According to ML-DFT (r2SCAN), Nd3NiCo intermetallic (Pm-3m) has a states at Fermi level of 0.7 per eV per atom. According to ML-DFT (r2SCAN), IrCuZn (C2/m) has a states at Fermi level of 0.38 per eV per atom.